# Learned estimates of DFT results for real and hypothetical materials

* monoclinic HfZrO4 (P2_1), C_O center: ML-r²SCAN with HSE06 band edges (remark: further charges may be stable) (+/0) donor level above the valence band 2.84 eV
* Na3GeTeSe2 (P21/c), In on Ge's site: ML-r²SCAN with HSE06 band edges (remark: further charges may be stable) (+/0) donor level above the valence band 0.55 eV
* cubic In7AlP8 (F-43m), Sn_In center: ML-DD-RSH-CAM (remark: further charges may be stable) (+/0) donor level above the valence band 1.77 eV
* monoclinic HfCaS3 (P2_1/m), H_i center: ML-DD-RSH-CAM (remark: further charges may be stable) (+/0) donor level above the valence band 2.22 eV
* cubic BeCd3S4 (P-43m), S_Be center: ML-DD-RSH-CAM (remark: further charges may be stable) (+/0) donor level above the valence band 1.22 eV
* orthorhombic Zn3Fe2GeS8 (Aem2), V_Fe center: ML-r²SCAN+rVV10 with HSE06 band edges (remark: further charges may be stable) (+/0) donor level above the valence band 0.66 eV
* orthorhombic Cu2HgSiSe2S2 (Fmm2), Ge_Se center: ML-HSE06 (remark: further charges may be stable) (+/0) donor level above the valence band 0.36 eV
* tetragonal Cd4BeS5 (I-4), In_Cd center: ML-DD-RSH-CAM (remark: further charges may be stable) (+/0) donor level above the valence band 3.12 eV